Machine-learning estimates, not calculations

rutile stannic oxide in P4<sub>2</sub>/mnm, No. 136, Fe<sub>i</sub> migration, q=+3 by ML-predicted hybrid DFT (HSE06) → migration barrier 0.5 eV
zincblende zinc telluride in F-43m, No. 216, H<sub>i</sub> migration, q=+1 by ML-DFT (r2SCAN) → migration barrier 0.51 eV
zincblende aluminium arsenide in F-43m, No. 216, He<sub>i</sub> migration, q=0 by surrogate hybrid DFT (HSE06) → migration barrier 0.87 eV
zincblende cadmium(II) telluride in F-43m, No. 216, Hf<sub>i</sub> migration, q=+3 by ML-estimated DFT (r2SCAN) → migration barrier 1.38 eV